Estimates for ideal, clean interfaces

crystal & theory & remark & work of separation [J/m²] \\
\hline
cubic BaO (100) on a monoclinic TiS₃ (001) substrate & ML-r²SCAN+rVV10 & - & 0.47 \\
CsCl-type PrCd (100) on a rhombohedral LaCuO₃ (011̄2) substrate & ML-r²SCAN+rVV10 & - & 5.9 \\
CuAu (101) in contact with B-terminated ScB₂ (0001) & ML-r²SCAN+rVV10 & this method has passed no lab check, and failed one on pairs that react & 3.4 \\
I41/amd WB(001) on Pmc21 AlGaN2(010) [wurtzite (10-10)] & ML-r²SCAN+rVV10 & this method failed a lab check: work of separation & 2.27 \\
Cmcm SrSn(010) on R-3 CrCl3(0001) & ML-r²SCAN+rVV10 & this method failed a lab check: work of separation & 0.42 \\
orthorhombic V₆Si₅ (010) on a hexagonal La (0001) substrate & ML-r²SCAN+rVV10 & - & 2.87 \\
orthorhombic Sc₂Se₃ (001) on an orthorhombic AlInN₂ (100) [wurtzite (11-20)] substrate & ML-r²SCAN+rVV10 & - & 0.87 \\
cubic HoTl (111) on a cubic Sc₃InN (100) substrate & ML-r²SCAN+rVV10 & - & 2.35 \\
Fm-3m CaF2(111) on Fddd RuAl2(111) & ML-r²SCAN+rVV10 & - & 0.57 \\
1T-PtTe₂ (0001) on a L12 NbRh₃ (110) substrate & ML-r²SCAN+rVV10 & - & 2.21 \\
orthorhombic Pd₃Te₂ (021) on a tetragonal CuAu (110) substrate & ML-r²SCAN+rVV10 & - & 2.06 \\
La(001) on WO2(100) (tugarinovite structure) & ML-r²SCAN+rVV10 & this method has passed no lab check, and failed one on pairs that react & 2.48 \\
orthorhombic NiGe (001) on a hexagonal NbN (101̄0) substrate & ML-r²SCAN+rVV10 & - & 1.87 \\
Pm-3m NiAl(110) on Pbam Ti9Se2(100) & ML-r²SCAN+rVV10 & - & 3.5 \\
Pm-3m YPt3(100) on I4/mcm Hf2Si(211) & ML-r²SCAN+rVV10 & - & 5.03 \\
R-3m Ba2NF(10-14) on Fm-3m Li2Te(111) & ML-r²SCAN+rVV10 & - & 0.71 \\
Ta (110) in contact with HfGeO₄ (001) & ML-r²SCAN+rVV10 & this method failed a lab check: a work of adhesion's change between two substrates & 3.26 \\
γ′-Cu₃Al (001) on a cubic Li₂S (111) substrate & ML-r²SCAN+rVV10 & this method failed a lab check: work of separation & 0.65 \\
body-centered tetragonal In (001) on a fcc Al (111) substrate & ML-r²SCAN+rVV10 & - & 1.26 \\
stannite Cu₂CdGeTe₄ (110) on an orthorhombic Si₂CN₄ (100) substrate & ML-r²SCAN+rVV10 & - & 0.75 \\
monoclinic TaTe₂ (201̄) on an A15 Nb₃Au (111) substrate & ML-r²SCAN+rVV10 & - & 2.26 \\
R-3m B6P(10-11) on Pnma LaYO3(001) & ML-r²SCAN+rVV10 & - & 2.54 \\
rhombohedral InF₃ (011̄2) on a trigonal TiS₂ (0001) substrate & ML-r²SCAN+rVV10 & - & 0.27 \\
hexagonal Sc₅Si₃ (101̄0) on a MAX-phase Ti₂GaN (0001) substrate & ML-r²SCAN+rVV10 & - & 3.91 \\
Pm-3m MgAu(110) on I41md TaAs(103) & ML-r²SCAN+rVV10 & - & 1.47 \\
tetragonal CaMoO₄ (001) on a tetragonal ZnGeP₂ (100) substrate & ML-r²SCAN+rVV10 & - & 0.61 \\
Pm-3m SrMg(100) on P4/nmm PrOI(001) & ML-r²SCAN+rVV10 & this method failed a lab check: work of separation & 0.37 \\
hexagonal NbN (101̄1) on a fcc Co (110) substrate & ML-r²SCAN+rVV10 & - & 3.76 \\
orthorhombic Mo₂C (101) on a tetragonal Rb₂HgO₂ (110) substrate & ML-r²SCAN+rVV10 & this method failed a lab check: work of separation & 1.88 \\
rhombohedral Ni₃S₂ (213̄1) on a rhombohedral RbHoSe₂ (101̄4) substrate & ML-r²SCAN+rVV10 & this method failed a lab check: work of separation & 0.75 \\
F-43m InSb(111)A on F-43m CdTe(111)A & ML-r²SCAN+rVV10 & - & 0.66 \\
orthorhombic YSi (001) on an orthorhombic YGe (010) substrate & ML-r²SCAN+rVV10 & - & 1.8 \\